Values estimated by a neural network for real and hypothetical materials (not simulated directly)

ML-r2SCAN run on tetragonal CrIr₄Ga₃ (P4/mmm) finished: resistivity at 300 K = 29 μΩ cm
ML-r2SCAN run on hexagonal HoIrIn (P-62m) finished: resistivity at 300 K = 58 μΩ cm